Crystal	Symmetry	Functional	Electron effective mass m* [m0]
MoO$_{11}$Sc$_2$Ta$_2$	P2/c, No. 13	ML-r²SCAN+rVV10	3